Estimated by a model fitted to DFT

Within ML-r2SCAN+rVV10, the HfGe2(021) [Cmcm]/LiF(100) [Fm-3m] interface (remark: this method failed a lab check: work of separation) is found to have an ideal work of separation (W_sep) of 0.3 J/m².
the VTc(110) [Pm-3m]/YNiBi(110) [F-43m] interface was studied in ML-r2SCAN+rVV10 (remark: this method failed a lab check: work of separation), where its ideal work of separation (W_sep) equals 2.9 J/m².
Within ML-r2SCAN+rVV10, the PtS2(0001) [P-3m1]/NbBO4(100) [I41/amd] interface is found to have an ideal work of separation (W_sep) of 0.3 J/m².
Within ML-r2SCAN+rVV10, the YB4(100) [P4/mbm]/Gd2BiO2(101) [I4/mmm] interface is found to have an ideal work of separation (W_sep) of 2.1 J/m².
Within ML-r2SCAN+rVV10, the Sr3BiN(110) [Pm-3m]/Lu2WO6(001) [P2/c] interface is found to have an ideal work of separation (W_sep) of 1.7 J/m².
Within ML-r2SCAN+rVV10, the NdSb(100) [Fm-3m]/Pt(100) [Fm-3m] interface is found to have an ideal work of separation (W_sep) of 3.1 J/m².
the IrSi(010) [Pnma]/RbErO2(10-14) [R-3m] interface was studied in ML-r2SCAN+rVV10 (remark: this method failed a lab check: work of separation), where its ideal work of separation (W_sep) equals 1.2 J/m².
Within ML-r2SCAN+rVV10, In(101) on ZnTiO3(10−14) (ilmenite structure) (remark: this method failed a lab check: a work of adhesion's change between two substrates) is found to have a separation work of 0.6 J/m².
the K(110) [Im-3m]/ScAlO3(001) [Pnma] interface was studied in ML-r2SCAN+rVV10 (remark: this method failed a lab check: work of separation), where its ideal work of separation (W_sep) equals 0.7 J/m².
Pb(001) deposited on LaGaO3(100) was studied in ML-r2SCAN+rVV10 (remark: this method failed a lab check: a work of adhesion's change between two substrates), where its separation work equals 0.6 J/m².
the Ga2O3(01-12) [R-3c]/CaSb2O6(10-12) [P-31m] interface was studied in ML-r2SCAN+rVV10, where its ideal work of separation (W_sep) equals 1.6 J/m².
Within ML-r2SCAN+rVV10, the ThGe(100) [Fm-3m]/KI(100) [Fm-3m] interface (remark: this method failed a lab check: work of separation) is found to have an ideal work of separation (W_sep) of 0.3 J/m².
Within ML-r2SCAN+rVV10, the Cr3C2(100) [Pnma]/CaF2(110) [Fm-3m] interface (remark: this method failed a lab check: work of separation) is found to have an ideal work of separation (W_sep) of 1.3 J/m².
Within ML-r2SCAN+rVV10, the Cd(10-11) [P63/mmc]/Ti5Te4(110) [I4/m] interface is found to have an ideal work of separation (W_sep) of 0.8 J/m².
Fm-3m TbTe(100) on Fm-3m Pd(100) was studied in ML-r2SCAN+rVV10, where its ideal work of separation (W_sep) equals 2.9 J/m².
Cmcm CrB(010) on Pnnm FeSe2(010) was studied in ML-r2SCAN+rVV10 (remark: this method failed a lab check: work of separation), where its ideal work of separation (W_sep) equals 2.4 J/m².
Within ML-r2SCAN+rVV10, Bi(0001) deposited on Y2Si2O7(111) (remark: this method failed a lab check: a work of adhesion's change between two substrates) is found to have a separation work of 0.4 J/m².
Fm-3m LaBi(100) on Pnma SrY2O4(001) was studied in ML-r2SCAN+rVV10 (remark: this method failed a lab check: work of separation), where its ideal work of separation (W_sep) equals 1 J/m².
the BiNbO4(100) [Pnna]/CaPdF6(01-12) [R-3] interface was studied in ML-r2SCAN+rVV10, where its ideal work of separation (W_sep) equals 0.7 J/m².
Cmcm Nb2B3(010) on Fm-3m CsH(100) was studied in ML-r2SCAN+rVV10 (remark: this method failed a lab check: work of separation), where its ideal work of separation (W_sep) equals 1 J/m².
Within ML-r2SCAN+rVV10, the PdCoO2(0001) [R-3m]/NdPdBi(110) [F-43m] interface (remark: this method failed a lab check: work of separation) is found to have an ideal work of separation (W_sep) of 3.4 J/m².
the CrB(010) [Cmcm]/Co(0001) [P63/mmc] interface was studied in ML-r2SCAN+rVV10, where its ideal work of separation (W_sep) equals 5.8 J/m².
Within ML-r2SCAN+rVV10, Hf(0001) on MgTiO3(0001) (ilmenite structure) (remark: this method failed a lab check: a work of adhesion's change between two substrates) is found to have a separation work of 2.2 J/m².
the TiGa3(001) [I4/mmm]/Ir3Ge7(100) [Im-3m] interface was studied in ML-r2SCAN+rVV10, where its ideal work of separation (W_sep) equals 2.7 J/m².
the In4Te3(010) [Pnnm]/YF3(010) [Pnma] interface was studied in ML-r2SCAN+rVV10, where its ideal work of separation (W_sep) equals 0.2 J/m².
Within ML-r2SCAN+rVV10, the Zr3AlN(001) [Cmcm]/TaRu(101) [P4/mmm] interface is found to have an ideal work of separation (W_sep) of 3.7 J/m².
Within ML-r2SCAN+rVV10, I4/mmm In(101) on C2/m Gd3BiO3(001) (remark: this method failed a lab check: work of separation) is found to have an ideal work of separation (W_sep) of 0.8 J/m².
Within ML-r2SCAN+rVV10, I4/mmm MoSi2(110) on R-3m RbHoO2(10-14) (remark: this method failed a lab check: work of separation) is found to have an ideal work of separation (W_sep) of 0.9 J/m².
Within ML-r2SCAN+rVV10, the Pd(110) [Fm-3m]/SrAgP(10-12) [P63/mmc] interface (remark: this method failed a lab check: work of separation) is found to have an ideal work of separation (W_sep) of 2.7 J/m².
Fdd2 Y3Ge5(010) on Fd-3m Bi2Ir2O7(100) was studied in ML-r2SCAN+rVV10, where its ideal work of separation (W_sep) equals 2.6 J/m².
Within ML-r2SCAN+rVV10, Co(0001) deposited on Mo-ended MoB2(0001) (remark: this method has passed no lab check, and failed one on pairs that react) is found to have a separation work of 4.9 J/m².
the SnTe(100) [Fm-3m]/CaO(100) [Fm-3m] interface was studied in ML-r2SCAN+rVV10, where its ideal work of separation (W_sep) equals 0.4 J/m².